Crystal; Space group; Method; Result
CsRbAs2P4Se14; Immm, orthorhombic; ML-r2SCAN+rVV10; mh* 1.71 m_0
CaYCuRu2O8; P2, monoclinic; ML-r2SCAN+U; mh* 3.7 m_0
CaYMo2O8; I-4; ML-r2SCAN+U; mh* 6.9 m_0
barium aluminum telluride BaAl2Te4; P4/nbm, tetragonal; ML-r2SCAN+rVV10; mh* 0.76 m_0
Ba4Sc2W2S5N2O5; P-1, triclinic; ML-r2SCAN; mh* 1.86 m_0
Rb2NaSr3Sc3Cl18; P-1; ML-r2SCAN+rVV10; mh* 10.8 m_0
C4H8N2O6U; C2/c, monoclinic; ML-r2SCAN+rVV10; mh* 10.9 m_0
C5H8N2O4S; P2_1/c, monoclinic; ML-HSE06 with spin-orbit coupling where it matters, averaged at 300 K, over all directions; avg. mh* at the HSE06 level 8.4 m_0
ScCrCoF9; C2221; ML-r2SCAN+U+rVV10; mh* 19.5 m_0
NaY3B3CS11; Fdd2, orthorhombic; ML-r2SCAN; mh* 8.8 m_0
C15H12N4S; P-1, triclinic; ML-r2SCAN; mh* 8.5 m_0
Cs2Li2ThZrTe6; Cmcm, orthorhombic; ML-r2SCAN+rVV10; mh* 0.68 m_0